crystal & symmetry & functional & distance to the next conduction band [eV] \\
\hline
C$_{9}$H$_{7}$NS$_{2}$ & P2$_{1}$/c & ML-r²SCAN+rVV10 & 0.00 \\